Machine-learning estimates, not calculations

When AgScSe2(0001)/Pr2O2S(0001) is calculated with surrogate r2SCAN+rVV10, the work of separation is 1 J/m².
When β-W(110)/NbSe3(10-1) is calculated with surrogate r2SCAN+rVV10, the work of separation is 2.5 J/m².
We ran surrogate r2SCAN+rVV10 on Sn(101)/Fe3Al(110) and found that its work of separation is 2.4 J/m².
We ran surrogate r2SCAN+rVV10 on ZrRu(100)/Te2SO7(110) (remark: this method failed a lab check: work of separation) and found that its work of separation is 3.2 J/m².
When Im-3m Fe(110) on C2/m SrBi2O4(100) is calculated with surrogate r2SCAN+rVV10 (remark: this method failed a lab check: work of separation), the work of separation is 0.8 J/m².
We ran surrogate r2SCAN+rVV10 on LiPd(10-11)/RuO2(110) and found that its work of separation is 2.3 J/m².
When Cu(111)/NbIr3(110) is calculated with surrogate r2SCAN+rVV10, the work of separation is 4 J/m².
When Cu3Au(110)/NdGa2(0001) is calculated with surrogate r2SCAN+rVV10, the work of separation is 3 J/m².
We ran surrogate r2SCAN+rVV10 on NdSe(100)/TaB(001) and found that its work of separation is 2.4 J/m².
When ScSe(100)/PbBrF(001) is calculated with surrogate r2SCAN+rVV10 (remark: this method failed a lab check: work of separation), the work of separation is 0.3 J/m².
We ran surrogate r2SCAN+rVV10 on Nb3Au(100)/LiGa(111) and found that its work of separation is 2.2 J/m².
We ran surrogate r2SCAN+rVV10 on PtSe2(0001)/YPd3(111) and found that its work of separation is 1.5 J/m².
When PaAs(100)/SiC2N4(100) is calculated with surrogate r2SCAN+rVV10 (remark: this method failed a lab check: work of separation), the work of separation is 1.8 J/m².
We ran surrogate r2SCAN+rVV10 on TaRu(101)/NiAl(110) and found that its work of separation is 4.2 J/m².
We ran surrogate r2SCAN+rVV10 on Fm-3m YP(100) on Cmcm ZrSi(010) and found that its work of separation is 1.2 J/m².
When TiSi2(001) (Fddd)/RuGa2(001) is calculated with surrogate r2SCAN+rVV10 (remark: this method failed a lab check: work of separation), the work of separation is 4 J/m².